At the ML-r2SCAN+rVV10 level, a (001)-oriented surface of monoclinic Y2NiSi (space group P21/m) shows a surface formation energy of 1.10 J/m².

At the ML-r2SCAN level, a (110)-oriented surface of cubic Y2GeSe4 (space group Fd-3m) shows a surface formation energy of 0.50 J/m².

According to ML-r2SCAN, a (111)-oriented surface of tetragonal Mo4CuPt (space group I4/mmm) has a surface formation energy of 2.75 J/m².

At the ML-r2SCAN+rVV10 level, a (021)-oriented surface of orthorhombic MgZnBeO3 (space group Pmn21) shows a surface formation energy of 1.44 J/m².

At the ML-r2SCAN level, a (110)-oriented surface of cubic BaOs4Bi12 (space group Im-3) shows a surface formation energy of 0.74 J/m².

According to ML-r2SCAN+rVV10, the (0001) surface of AgAu3S2 (space group R-3m) has a surface formation energy of 0.50 J/m².

At the ML-r2SCAN level, the (114) surface of Ba3Ag9Ga2 (space group Immm) shows a surface formation energy of 0.65 J/m².

At the ML-PBEsol level, a (100)-oriented surface of orthorhombic Sc3Cr2Ga6 (space group Pmmn) shows a surface formation energy of 1.64 J/m².

According to ML-r2SCAN, the (11-1) surface of Gd7ScO12 (space group C2/c) has a surface formation energy of 1.04 J/m².

According to ML-r2SCAN, a (001)-oriented surface of orthorhombic Mg7Ta6O15 (space group P21212) has a surface formation energy of 1.57 J/m².

At the ML-r2SCAN+rVV10 level, a (010)-oriented surface of triclinic Cs8MgCd3Cl16 (space group P-1) shows a surface formation energy of 0.25 J/m².

According to ML-r2SCAN+rVV10, a (10-11)-oriented surface of rhombohedral AlIn2Bi9S18 (space group R-3) has a surface formation energy of 0.46 J/m².

According to ML-r2SCAN, a (01-18)-oriented surface of rhombohedral Hf5CN4 (space group R-3m) has a surface formation energy of 1.76 J/m².

At the ML-r2SCAN level, the (001) surface of Cs2Pd(SO4)2 (space group P-1) shows a surface formation energy of 0.13 J/m².

According to ML-r2SCAN, the (101) surface of Ra5Sr5Ca2O12 (space group Cm) has a surface formation energy of 0.53 J/m².

At the ML-r2SCAN+rVV10 level, a (210)-oriented surface of monoclinic AlSb15Cl48 (space group Cm) shows a surface formation energy of 0.16 J/m².